AlHf2Ir in P4/mmm; ML-r2SCAN; spin polarization of the current: 1 %
CoGa5Pt6 in Immm; ML-r2SCAN; spin polarization of the current: 31 %
As4Ni3V in P2/m; ML-r2SCAN; spin polarization of the current: 3 %
CrGaNi14 in P4/mmm; ML-r2SCAN; spin polarization of the current: 27 %